Estimated by a model fitted to DFT

β-Si3N4, B_Si-Na_Si pair / surrogate HSE06 / binding energy of the complex formed via B_Si(-1) + Na_Si(-1) → B_Si–Na_Si(-2): 0.43 eV
zinc-blende BN, Mg_B-Re_B pair / surrogate HSE06 / binding energy (Fermi level at mid-gap): 1.37 eV
cubic diamond (C), Si_C substitutional defect immediately neighbouring the N_i defect / ML-predicted HSE06 / stabilization energy of the pair in Si_C(0) + N_i(+1) → Si_C–N_i(+1): 0.74 eV
bixbyite In2O3, Li at an interstitial site as a nearest neighbour of P at a site normally held by O / ML-predicted HSE06 / energy gain upon P_O(-1) + Li_i(+1) → P_O–Li_i(0): 0.54 eV
ZrSiO4 in I41/amd, substitutional Sc on the Si site and a single Si vacancy side by side / surrogate HSE06 / binding energy (positive if they attract) (between neutral defects): 1.28 eV
bixbyite Sc2O3, substitutional Hf on the Sc site adjacent to substitutional Re on the Sc site / ML-HSE06 / reaction energy gain for Hf_Sc(+1) + Re_Sc(-1) → Hf_Sc–Re_Sc(0): 0.55 eV
Cu2O in Pn-3m, Cl on the O sublattice with Nb substituting for Cu as its nearest neighbour / ML-HSE06 / pair binding energy for a Fermi level at mid-gap: 0.76 eV
anatase TiO2 in I41/amd, nearest-neighbor pair of a V_Ti vacancy and a Sc atom occupying a Ti site / ML-estimated HSE06 / pair binding energy (Sc_Ti(0) + v_Ti(0) → Sc_Ti–v_Ti(0)): 0.49 eV
bulk 2H-MoS2, Nb occupying one Mo site immediately neighbouring the F-on-S substitution / surrogate HSE06 / charge-conserving binding energy for F_S(+1) + Nb_Mo(-1) → F_S–Nb_Mo(0): 0.79 eV
α-quartz SiO2, substitutional K on the Si site adjacent to the O vacancy / ML-HSE06 / charge-conserving binding energy for K_Si(-1) + v_O(+2) → K_Si–v_O(+1): 6.42 eV
β-Ga2O3, nearest-neighbor pair of interstitial manganese and interstitial lithium / ML-estimated HSE06 / binding energy for all-neutral constituents: 0.17 eV
HfO2 in Pca21, Sr on Hf's site next to interstitial Li / ML-HSE06 / equilibrium binding energy at the host's own trapped hole's level: -0.06 eV
tetragonal SrTiO3, Mo_Sr-N_O complex / ML-estimated HSE06 / defect-pair binding energy for Mo_Sr(+2) + N_O(-1) → Mo_Sr–N_O(+1): 0.53 eV
zinc-blende SiGe, C on Si's site next to Sn on Si's site, an ordered alloy / ML-estimated HSE06 / complex binding energy with E_F at mid-gap: 0.15 eV
sphalerite ZnSe, Fe interstitial beside Al on the Zn site / ML-predicted HSE06 / binding energy associated with Al_Zn(+1) + Fe_i(0) → Al_Zn–Fe_i(+1): 0.12 eV
zinc-blende GaAs, O_As-Sc_Ga complex / ML-estimated HSE06 / binding energy for E_F pinned at the conduction band's bottom: 0.92 eV
wurtzite AlN, B-on-Al substitution as a nearest neighbour of As at a site normally held by N / ML-estimated HSE06 / reaction energy gain for As_N(+1) + B_Al(0) → As_N–B_Al(+1): 1.4 eV
HfZrO4 in Pc, Sc_Hf substitutional defect next to the Y_Zr substitutional defect, an ordered alloy / surrogate HSE06 / pair binding energy (Sc_Hf(+1) + Y_Zr(0) → Sc_Hf–Y_Zr(+1)): 0.93 eV
Si-I, Co_i-Fe_i complex / estimated HSE06 / complex binding energy for total charge 0: 0.34 eV
hexagonal La2O3, Mo on La's site next to interstitial C / surrogate HSE06 / energy gain upon Mo_La(0) + C_i(-2) → Mo_La–C_i(-2): 1.68 eV
cubic Y2O3 in Ia-3, K_i interstitial beside a germanium atom occupying an yttrium site / surrogate HSE06 / defect-pair binding energy for Ge_Y(-3) + K_i(+1) → Ge_Y–K_i(-2): 1.62 eV
diamond-cubic Ge in Fd-3m, Zn on Ge's site next to interstitial O / surrogate HSE06 / energy gain upon Zn_Ge(-2) + O_i(0) + 2 h⁺ → Zn_Ge–O_i(0): 0.21 eV
2H-WSe2, single F interstitial with interstitial K as its nearest neighbour / estimated HSE06 / binding energy (positive if they attract) (F_i(-1) + K_i(+1) → F_i–K_i(0)): 0.55 eV
InGaZnO4 in P2/m, Hf occupying one In site and one Ti atom in place of a host In atom on neighbouring sites, an ordered alloy / ML-predicted HSE06 / binding energy (positive if they attract) (Fermi level at the conduction band's bottom): -0.12 eV
α-SnO in P4/nmm, H_i-K_i complex / estimated HSE06 / binding energy (positive if they attract) (H_i(+1) + K_i(+1) → H_i–K_i(+2)): -0.05 eV
wurtzite GaN in P63mc, V_Ga-Be_i complex / ML-estimated HSE06 / defect-pair binding energy for v_Ga(-3) + Be_i(+2) → v_Ga–Be_i(-1): 5.42 eV
α-Al2O3, Ga in place of one O atom next to a N_O substitution / ML-HSE06 / binding energy of the complex formed via Ga_O(-2) + N_O(-1) → Ga_O–N_O(-3): -0.61 eV
zinc-blende GaP in F-43m, C occupying one P site paired with a single Ge atom replacing Ga at nearest-neighbour distance / ML-predicted HSE06 / stabilization energy of the pair in C_P(-1) + Ge_Ga(+1) → C_P–Ge_Ga(0): 0.56 eV
wurtzite ZnO in P63mc, Ga substituting for O as a nearest neighbour of Si substituting for Zn / ML-HSE06 / Fermi-level-dependent binding energy at the conduction band's bottom: 1.75 eV
quartz-type GeO2, first-neighbour pair formed by Al on the Ge sublattice and a single Be interstitial / estimated HSE06 / stabilization energy of the pair in Al_Ge(-1) + Be_i(0) → Al_Ge–Be_i(-1): 0.51 eV
rock-salt MgO, tin atom occupying a magnesium site next to a C_i interstitial / estimated HSE06 / Fermi-level-dependent binding energy at the valence band's top: -4.39 eV
zinc-blende BAs, complex of a vacancy on the arsenic site and interstitial manganese / ML-estimated HSE06 / reaction energy gain for v_As(-1) + Mn_i(0) → v_As–Mn_i(-1): 2.41 eV